Estimated by a model fitted to DFT

We ran ML-predicted r²SCAN+rVV10 on the BaZnOS(010) (Cmcm)/InN(11-20) (P6_3mc) interface and found that its work of separation is 0.8 J/m². We ran ML-predicted r²SCAN+rVV10 on the KBr(100) (Fm-3m)/CaSb2O6(10-12) (P-31m) interface and found that its work of separation is 0.4 J/m². When the Y2BiO2(001) (I4/mmm)/Ba2In2O5(100) (Ima2) interface is calculated with ML-predicted r²SCAN+rVV10 (remark: this method failed a lab check: work of separation), the work of separation is 3.3 J/m². When the IrO2(110) (P4_2/mnm)/PdSb2(110) (Pa-3) interface is calculated with ML-predicted r²SCAN+rVV10, the work of separation is 2.1 J/m². We ran ML-predicted r²SCAN+rVV10 on the CoAl(111) (Pm-3m)/PtAl(111) (P2_13) interface and found that its work of separation is 5.2 J/m². We ran ML-predicted r²SCAN+rVV10 on the Nb5Se4(100) (I4/m)/Y2Ti2O7(110) (Fd-3m) interface (remark: this method failed a lab check: work of separation) and found that its work of separation is 1.1 J/m². We ran ML-predicted r²SCAN+rVV10 on Pm-3m TiIr3(100) on C2/m Pt3Si(10-1) and found that its work of separation is 4.5 J/m². We ran ML-predicted r²SCAN+rVV10 on the PtSi(101) (Pnma)/NiAl(110) (Pm-3m) interface and found that its work of separation is 2.9 J/m². We ran ML-predicted r²SCAN+rVV10 on the Hf3AlN(021) (Cmcm)/MoO2(100) (P4_2/mnm) interface and found that its work of separation is 3.2 J/m². When the GaSb(110) (F-43m)/Cu2CdGeTe4(110) (I-42m) interface is calculated with ML-predicted r²SCAN+rVV10, the work of separation is 0.7 J/m². When the CuAu3(110) (Pm-3m)/BeTe(110) (F-43m) interface is calculated with ML-predicted r²SCAN+rVV10 (remark: this method failed a lab check: work of separation), the work of separation is 1.2 J/m². We ran ML-predicted r²SCAN+rVV10 on Ccce AuSn4(010) on P4/mmm NbIr(101) and found that its work of separation is 2.5 J/m². When the Os(10-10) (P6_3/mmc)/CoPt(101) (P4/mmm) interface is calculated with ML-predicted r²SCAN+rVV10, the work of separation is 4.4 J/m². We ran ML-predicted r²SCAN+rVV10 on the Be(0001) (P6_3/mmc)/YCuS2(001) (Pnma) interface (remark: this method failed a lab check: work of separation) and found that its work of separation is 0.6 J/m². We ran ML-predicted r²SCAN+rVV10 on a Ga(010)/MoC(10−11) (tungsten carbide structure) stack (remark: this method has passed no lab check, and failed one on pairs that react) and found that its work of separation is 2.9 J/m². We ran ML-predicted r²SCAN+rVV10 on Immm Ti3B4(001) on I4/mmm La2O2Te(101) (remark: this method failed a lab check: work of separation) and found that its work of separation is 0.9 J/m². We ran ML-predicted r²SCAN+rVV10 on the MoO2(101) (P4_2/mnm)/ZrS3(001) (P2_1/m) interface (remark: this method failed a lab check: work of separation) and found that its work of separation is 0.7 J/m². When TiAl(101) on TiO2-ended BaTiO3(001) (cubic perovskite structure) is calculated with ML-predicted r²SCAN+rVV10 (remark: this method failed a lab check: a work of adhesion's change between two substrates), the work of separation is 2.3 J/m². We ran ML-predicted r²SCAN+rVV10 on Pm-3m Ti3AlC(100) on Pa-3 PdSb2(100) and found that its work of separation is 2.1 J/m². We ran ML-predicted r²SCAN+rVV10 on the W(110) (Pm-3n)/Pt2Si3(0001) (P6_3/mmc) interface and found that its work of separation is 4.3 J/m². When the LuVO4(100) (I4_1/amd)/Ag2GeS3(110) (Cmc2_1) interface is calculated with ML-predicted r²SCAN+rVV10, the work of separation is 0.6 J/m². We ran ML-predicted r²SCAN+rVV10 on the YB12(100) (Fm-3m)/BiOF(001) (P4/nmm) interface (remark: this method failed a lab check: work of separation) and found that its work of separation is 1 J/m². We ran ML-predicted r²SCAN+rVV10 on Im-3m Ir3Ge7(110) on Im-3m Li(110) and found that its work of separation is 2.4 J/m². We ran ML-predicted r²SCAN+rVV10 on the NbSe2(0001) (P6_3/mmc)/Ni3P(110) (I-4) interface and found that its work of separation is 1.4 J/m². When the TiIr3(100) (Pm-3m)/CoSi2(111) (Fm-3m) interface is calculated with ML-predicted r²SCAN+rVV10, the work of separation is 4.7 J/m². We ran ML-predicted r²SCAN+rVV10 on the AlTi4N3(0001) (P6_3/mmc)/Rb2Te(111) (Fm-3m) interface (remark: this method failed a lab check: work of separation) and found that its work of separation is 0.9 J/m². We ran ML-predicted r²SCAN+rVV10 on the HfMo2(110) (Fd-3m)/Ga2AsP(112) (P-4m2) [zincblende (110)] interface (remark: this method failed a lab check: work of separation) and found that its work of separation is 3.4 J/m². When the ZrSiS(001) (P4/nmm)/Pt(111) (Fm-3m) interface is calculated with ML-predicted r²SCAN+rVV10, the work of separation is 1.9 J/m². We ran ML-predicted r²SCAN+rVV10 on the Mo3Ge(100) (Pm-3n)/TiIr3(100) (Pm-3m) interface and found that its work of separation is 4.7 J/m². When the MoGe2(001) (Pnma)/CuAl(11-2) (C2/m) interface is calculated with ML-predicted r²SCAN+rVV10, the work of separation is 3.3 J/m². When the ZnV2O6(001) (C2/m)/La4Ti3O12(0001) (R-3) interface is calculated with ML-predicted r²SCAN+rVV10, the work of separation is 0.4 J/m². We ran ML-predicted r²SCAN+rVV10 on the Ni(111) (Fm-3m)/SnNb2O6(100) (C2/c) interface (remark: this method failed a lab check: work of separation) and found that its work of separation is 1.1 J/m².